* Sc3Au4Ge4 (C2/m): ML-r2SCAN plasma energy 2.8 eV
* Ni5SeSi (P4/mmm): ML-r2SCAN plasma energy 3.3 eV
* Co3Y5 (I4/mcm): ML-r2SCAN plasma energy 1.7 eV
* La2Ni3Si (R-3m): ML-r2SCAN plasma energy 4.0 eV
* Al7Pd12Pt12Zn (I4_1/amd): ML-r2SCAN plasma energy 3.7 eV
* In2O8V2Yb (Imm2): ML-r²SCAN+U plasma energy 0.5 eV
* Mg4Rh5Zn (P4/mmm): ML-r2SCAN plasma energy 6.6 eV
* Co2MoPt9 (P4/mmm): ML-r2SCAN plasma energy 3.5 eV
* C3NS4Y8 (Cm): ML-r2SCAN plasma energy 3.0 eV
* Ag7Au7Ca14Ni14Sr2 (I-42m): ML-r2SCAN plasma energy 2.5 eV
* TiPt6Zn (P4/mmm): ML-r2SCAN plasma energy 4.5 eV
* La2Pt2Zn (P2/m): ML-r2SCAN plasma energy 3.4 eV
* CaNiSn4 (P1): ML-r2SCAN plasma energy 3.6 eV
* B3Zr7 (P-3m1): ML-r2SCAN plasma energy 2.6 eV
* BCa2Rh2 (I4/m): ML-r2SCAN plasma energy 3.4 eV
* SrRuZn3 (Fm-3): ML-r²SCAN, from the Fermi surface average Drude plasma frequency 3.0 eV